Provenance: each value below was estimated by a machine-learned model emulating the named method, and none was calculated or measured. Some random noise has been added.

Result for Au(111) deposited over 1.0e15 atoms/cm² of Cl on rock salt-type TiN(001) (remark: not checked against measurements), estimated r2SCAN level, relaxed separation energy per unit area: about 0.2 J/m².
At the estimated r2SCAN level, the relaxed work of separation for the Nb(110)/CrB-type NbB(111) stack with O at 5.7 atoms per nm² between the layers (remark: not checked against measurements) is 3.61 J/m².
Method: estimated r2SCAN; property: work of separation (relaxed, with the impurity staying on whichever surface gives the lower energy); structure: In(101)/B-ended aluminium diboride-type TaB2(0001) with 10.8 H atoms per square nanometre between film and substrate (remark: not checked against measurements); value: 0.4 J/m2.
According to estimated r2SCAN, the relaxed separation energy per unit area for the Os(0001)/C-ended WC(0001) (tungsten carbide structure) stack with 9.1 atoms/nm² of P between the layers (remark: not checked against measurements) equals 2.3 J/m².
The estimated r2SCAN value of the film-substrate work of separation (including relaxation, with the impurity remaining on the surface where it is more stable) for an overlayer of Ir(111) on Na2O(111) (antifluorite structure) with 0.11 ML of H at the buried interface (remark: not checked against measurements) is 1.06 J/m2.
Within estimated r2SCAN+rVV10, the film-substrate work of separation (including relaxation, with the impurity remaining on the surface where it is more stable) for B-ended ZrB2(0001) (aluminium diboride structure) covered first with an amount of Al equivalent to 1.50 ML and then with Na(110) (remark: this method has passed no lab check, and failed one on pairs that react) comes to 2.0 J/m2.
This section concerns a film of Tl(0001) on NbB(111) (CrB structure) with O at an areal density of 6.1 nm^-2 at the interface (remark: not checked against measurements), whose separation energy per unit area (after relaxation, impurity kept on the side that minimizes the energy) in estimated r2SCAN is 0.8 J/m2.
This section concerns the interface between W(110) and Hf-ended aluminium diboride-type HfB2(0001) containing O at an areal density of 4.7 nm^-2 (remark: this method has passed no lab check, and failed one on pairs that react), whose interfacial work of separation in estimated r2SCAN+rVV10 is 3.1 J/m².
As for the Co(0001)/X2 oxyorthosilicate-type Y2SiO5(-111) boundary decorated with 2.6e14 atoms/cm² of H (remark: this method failed a lab check: a work of adhesion's change between two substrates), the relaxed work of separation (impurity left on the energetically preferred surface) with estimated r2SCAN+rVV10 comes out at 1.11 J/m².
For the interfacial work of separation (both surfaces relaxed, impurity retained by the one that binds it more strongly) of Cu(111) on HfGeO4(001) (scheelite structure) with an amount of B equivalent to 1/3 ML between them (remark: not checked against measurements), estimated r2SCAN yields about 1.04 J/m².
Note that the estimated r2SCAN relaxed work of separation (impurity left on the energetically preferred surface) for Ru(0001)/Si-ended X1 oxyorthosilicate-type La2SiO5(010) with 0.30 ML of N between film and substrate (remark: not checked against measurements) is about 0.64 J/m2.
The predicted work of adhesion (energy per area to part the interface into relaxed surfaces, leaving the impurity where the energy is lower) for Ru(0001) on BaO-ended cubic perovskite-type BaZrO3(001) with Cl impurities at 1.9e14 cm⁻² between them (remark: not checked against measurements), using estimated r2SCAN, is about 0.23 J/m2.
Note on Bi(0001) on baddeleyite-type ZrO2(001) with O at a coverage of 2.33 ML between them (remark: not checked against measurements): separation energy per unit area (after relaxation, impurity kept on the side that minimizes the energy) with estimated r2SCAN is 0.1 J/m2.
